triclinic ordered Sr0.5Ca0.5WO4(010) slab in P-1
functional: ML-DFT-r2SCAN
valence band maximum below the vacuum level: 7.2 eV